LaCo2Zn9 in I41/amd | ML-DFT-r2SCAN | phonon-limited resistivity at 300 K: 66 μΩ cm
Hf-Ta-Bi compound HfTaBi2 in No. 99 | ML-DFT-r2SCAN | phonon-limited resistivity at 300 K: 15.7 μΩ cm
RuRhAl2 in P4/mmm | ML-DFT-r2SCAN | phonon-limited resistivity at 300 K: 4.48 μΩ cm
MnTiY2Si2C in No. 10 | ML-DFT-PBEsol | phonon-limited resistivity at 300 K: 98 μΩ cm
Ca-La-In-Ir compound Ca4La3In2Ir in No. 11 | ML-PBEsol+SOC | phonon-limited resistivity at 300 K: 173 μΩ cm
Sc5GeS4 in No. 87 | ML-DFT-r2SCAN | phonon-limited resistivity at 300 K: 23.5 μΩ cm
Li-Ce-Al compound Li4Ce3Al4 in No. 70 | ML-DFT-r2SCAN | phonon-limited resistivity at 300 K: 126 μΩ cm
CrLuGe3N in No. 225 | ML-PBEsol+SOC | phonon-limited resistivity at 300 K: 90 μΩ cm